Machine-learning estimates, not calculations

| Compound | Space group | Case | Functional | Result |
|---|---|---|---|---|
| germanium | - | +1 state of diffusing Ni interstitials | ML-predicted r2SCAN | activation energy for migration 0.16 eV |
| bulk 2H-MoS2 | - | diffusing Ta interstitials with charge +1 | ML-predicted HSE06 | migration energy 1.42 eV |
| GeO2 | P42/mnm | C atom at an interstitial site with charge +4, rutile | surrogate r2SCAN | activation energy for migration 1.33 eV |
| WSe2 | P63/mmc | interstitial Ta diffusion, bulk 2H, charge +3 | surrogate HSE06 | activation energy for migration 1.63 eV |